According to ML-r2SCAN+U shifted to the HSE06 gap, CrTiGeO6 (P42nm) has an efficiency of an ideal solar cell 0.5 μm thick by direct absorption of 23.3 %.

According to ML-r2SCAN shifted to the HSE06 gap, monoclinic Na3Ce2YSe6 (C2/m) has an efficiency of an ideal solar cell 0.5 μm thick by direct absorption of 2.4 %.

At the ML-r2SCAN+U shifted to the HSE06 gap level, triclinic Na3MgHg2O6 (P1) shows an efficiency of an ideal solar cell 0.5 μm thick by direct absorption of 22.5 %.

At the ML-r2SCAN+rVV10 shifted to the HSE06 gap level, rhombohedral TcHICl (R3m) shows an efficiency of an ideal solar cell 0.5 μm thick by direct absorption of 19.6 %.

At the ML-r2SCAN+rVV10 shifted to the HSE06 gap level, monoclinic C2H12BI3N2 (P21/m) shows an efficiency of an ideal solar cell 0.5 μm thick by direct absorption of 23.3 %.

According to ML-r2SCAN shifted to the HSE06 gap, orthorhombic Tl2U3O8(VO3)4 (Pna21) has an efficiency of an ideal solar cell 0.5 μm thick by direct absorption of 0.7 %.

According to ML-r2SCAN+rVV10 shifted to the HSE06 gap, monoclinic C12H13IN2Au4 (P21) has an efficiency of an ideal solar cell 0.5 μm thick by direct absorption of 7.6 %.

According to ML-r2SCAN+rVV10 shifted to the HSE06 gap, C14H15Bi5Se4 (Pc) has an efficiency of an ideal solar cell 0.5 μm thick by direct absorption of 13.6 %.